Surrogate-model predictions

TeO₃ (011̄2) covered by Zn (0001) was studied in ML-r²SCAN+rVV10 (remark: this method failed a lab check: work of separation), where its work of separation equals 2.9 J/m².

Rb₂PtCl₆ (111) covered by CaSO₄ (100) was studied in ML-r²SCAN+rVV10, where its work of separation equals 0.3 J/m².

Within ML-r²SCAN+rVV10, Im-3m W(100) on Cmcm TiSi2(010) is found to have a work of separation of 5.1 J/m².

Within ML-r²SCAN+rVV10, Pm-3m YPt3(100) on I4/m Ti5Te4(100) is found to have a work of separation of 2.2 J/m².

Within ML-r²SCAN+rVV10, RhSi (111) covered by Sn (101) is found to have a work of separation of 2.6 J/m².

Within ML-r²SCAN+rVV10, I4/m Ba2CaWO6(001) on Pnnm FeAs2(101) is found to have a work of separation of 1.2 J/m².

NbC (100) covered by Ti₂AlC (0001) was studied in ML-r²SCAN+rVV10, where its work of separation equals 4.1 J/m².

Cu₂ZnSnS₄ (100) covered by B (011̄2) was studied in ML-r²SCAN+rVV10, where its work of separation equals 2.3 J/m².

the La (111)/VC (001) interface was studied in ML-r²SCAN+rVV10 (remark: this method has passed no lab check, and failed one on pairs that react), where its work of separation equals 2.5 J/m².

Pmmn Cu3Ge(100) on P42/n Zr3Ge(100) was studied in ML-r²SCAN+rVV10, where its work of separation equals 3.1 J/m².

ZrH₂ (101) covered by TaTe₄ (100) was studied in ML-r²SCAN+rVV10, where its work of separation equals 0.9 J/m².

Ga₂AsP (001) [zincblende (100)] covered by Ca₂ZnN₂ (001) was studied in ML-r²SCAN+rVV10, where its work of separation equals 1.2 J/m².

Fm-3m PbSe(100) on I-42m Cu2CdGeTe4(001) was studied in ML-r²SCAN+rVV10, where its work of separation equals 0.5 J/m².

Within ML-r²SCAN+rVV10, Ta₂B (211) covered by Cu₂SnTe₃ (010) is found to have a work of separation of 2.3 J/m².

Within ML-r²SCAN+rVV10, Ti₃Al (0001) covered by Nb₅N₆ (101̄2) is found to have a work of separation of 4 J/m².

Within ML-r²SCAN+rVV10, La₂O₂S (0001) covered by rhombohedral InSe (0001) is found to have a work of separation of 0.4 J/m².